Task: estimate the ML-r²SCAN+rVV10 result for amorphous Ga0.71Ge0.29O1.645 (remark: a learned potential made the glass).
Answer: ΔE_form -1.90 eV atom⁻¹

Task: estimate the ML-r²SCAN, quasi-harmonic to first order result for sodium cuprate(III) [R-3m].
Answer: average linear CTE at 300 K (r2SCAN) 14.4 ppm/K

Task: estimate the ML-HSE06 result for AlN5 [Cm].
Answer: ΔEf 0.03 eV atom⁻¹

Q: What does ML-r2SCAN give for the Rh_Si–Si_Rh double antisite in Rh3Si7 [P21] (charge: 0)?
A: The energy required to interchange two atoms on nearby lattice sites is 2.22 eV.

Q: What does ML-r²SCAN+U give for K2PuCl5 [C2]?
A: The estimated band gap is 1.75 eV.

Task: estimate the ML-r2SCAN result for Th2Ga(332) [I4/mcm].
Answer: electron work function 3.44 eV

Q: What does ML-r²SCAN+U give for SnTa4O12 [P1]?
A: The hole mass is 5.0 m₀.

Task: estimate the ML-r²SCAN with hybrid band edges result for amorphous Nd0.9Hf0.1O1.55 on InP (remark: a learned potential made the glass; this method failed a lab check; 4f levels left out).
Answer: electron barrier height 2.34 eV

Q: What does ML-r²SCAN+U give for SrPb3In8O16 [P-4m2]?
A: The elastic shear modulus is 43.8 GPa.

Task: estimate the ML-r2SCAN result for Ti8Nb10AgAu [P-6m2].
Answer: incompressibility 146 GPa

Q: What does ML-PBEsol+U give for TiV2O6 [Amm2]?
A: The εs is 134.

Task: estimate the ML-r²SCAN and r²SCAN+rVV10 result for ZnHg2CdS4 [I-42m].
Answer: high-frequency dielectric constant 7.23

Task: estimate the ML-r2SCAN result for cesium orthovanadate [I-42m] (remark: without LO-TO splitting).
Answer: highest Γ-point phonon frequency 816 cm⁻¹

Task: estimate the ML-r2SCAN result for In7Sn3(310) [C2/m].
Answer: electron work function 3.99 eV

Task: estimate the ML-r²SCAN+rVV10 with HSE06 band edges result for F-43m SiC(110) on P3121 GaPO4(0001).
Answer: Ev(SiC) - Ev(GaPO4) 3.14 eV

Task: estimate the ML-r²SCAN+rVV10 result for a CuPd(110) coating on ilmenite-structured ZnTiO3(10−14) (remark: this method failed a lab check).
Answer: reversible work per unit area to separate the interface into two free surfaces 1.24 J m-2